ML-DD-RSH-CAM gives K on the Na site (KNa) in K₅Na₃Mo₄O₁₆ (P1) (remark: further charges may be stable) a (0/1+) level relative to the valence band maximum of 2.64 eV. an ML model of the study of adsorption in HSE06+D4 (starting from r²SCAN's structures) gives the (001) facet of NiGe₂RhAu₂ (C2/m) an energy change on hydrogen adsorption using the HSE06 hybrid functional with Grimme's D4 dispersion of 0.05 eV. ML-DFT-r2SCAN gives amorphous Al67Si33 oxynitride with 27% N (remark: a learned potential made the glass) a formation energy per atom of -2.48 eV/atom. ML-r²SCAN+U gives BaGd₂CoO₅ (Immm) a K_0 of 136 GPa. ML-PBEsol + spin-orbit coupling predicts that ZrC (Fm3̄m) has a ρ(300 K) of 18.0 μΩ·cm. ML-DFT-r2SCAN gives the (0001) facet of PtAgBi₆ (R3̄) an energy of sulfur adsorption with the regularized-restored SCAN (r²SCAN) functional of -0.15 eV. ML-r²SCAN+U predicts that ZrTaCr2Cu23O20 (P-6m2) has a formation energy from the elements of -1.07 eV/atom. ML-r²SCAN+rVV10 gives BaPt₂As (I4̄2d) a formation energy from the elements of -0.81 eV/atom. ML-DFT-r2SCAN gives the (101) facet of Co₃AsO₆ (Pnma) an ionization potential (IP) of 5.03 eV. ML-DFT-HSE06 gives CuHg₃Bi₄Pd₄O₂₄ (P3̄1c) a predicted E_gap of 0.05 eV. ML-DFT-r2SCAN predicts that V₃Ge₂C₄ (C222) has a modulus of elasticity in shear of 141 GPa. ML-DFT-r2SCAN predicts that La₇Y₆Co₃Pt₆ (R3m) has a formation energy from the elements of -0.71 eV/atom. ML-DFT-HSE06 gives V₂O₃(TeO₄)₂ (C2/c) a predicted E_gap of 3.33 eV. ML-r²SCAN+rVV10 predicts that amorphous In89Al11 oxynitride with 50% N (remark: a learned potential made the glass) has a formation energy per atom of -1.08 eV/atom. ML-r²SCAN+rVV10 gives amorphous Ga78Sn13In9 oxide (remark: a learned potential made the glass) a Young's modulus of elasticity of 123 GPa. ML-r²SCAN+rVV10 with HSE06 band edges gives Pt₃Sn(111) in contact with zirconia(101) (tetragonal zirconia structure) an electron Schottky barrier of 2.18 eV.